Estimated by a model fitted to DFT

| Compound | Symmetry | System | Functional | Remark | Result |
|---|---|---|---|---|---|
| monoclinic Ga₂O₃ | - | nearest-neighbor Cd(Ga)–Sn(Ga) pair | estimated HSE06 | shallow levels aren't counted | transition level above valence band (+2/+1) 0.24 eV |
| alpha-quartz SiO₂ | #154 | nearest-neighbor Ge(Si)–Cᵢ pair | ML-estimated HSE06 | shallow levels aren't counted | transition level above valence band (+2/+1) 2.07 eV |
| monoclinic HfO₂ | - | nearest-neighbor Li(Hf)–P(Hf) pair | surrogate HSE06 | shallow levels aren't counted | transition level above valence band (0/-2) 1.62 eV |
| m-ZrO₂ | - | nearest-neighbor Si(Zr)–Nᵢ pair | ML-predicted HSE06 | shallow levels aren't counted | transition level above valence band (-2/-3) 5.21 eV |
| 4H-SiC | P63mc | interstitial C next to interstitial Li | ML-predicted HSE06 | shallow levels aren't counted | transition level above valence band (+2/+1) 0.75 eV |
| monoclinic ordered Hf₀.₅Zr₀.₅O₂ | #7 | nearest-neighbor Cd(Hf)–Oᵢ pair, ordered alloy structure | ML-predicted HSE06 | shallow levels aren't counted | transition level above valence band (0/-2) 1.48 eV |
| hexagonal GaN | - | nearest-neighbor P(N)–Cᵢ pair | ML-HSE06 | shallow levels aren't counted | transition level above valence band (+4/+3) 0.08 eV |
| cubic BN | - | nearest-neighbor C(N)–Ge(B) pair | ML-HSE06 | shallow levels aren't counted | transition level above valence band (+1/0) 0.33 eV |
| β-Si₃N₄ | #176 | nearest-neighbor C(Si)–Zr(Si) pair | estimated HSE06 | shallow levels aren't counted | transition level above valence band (-3/-4) 5.29 eV |
| sapphire (Al₂O₃) | - | nearest-neighbor Sr(Al)–Y(Al) pair | ML-predicted HSE06 | shallow levels aren't counted | transition level above valence band (+1/0) 0.8 eV |
| wurtzite AlN | - | nearest-neighbor Br(N)–Zr(Al) pair | ML-predicted HSE06 | shallow levels aren't counted | transition level above valence band (0/-1) 5.11 eV |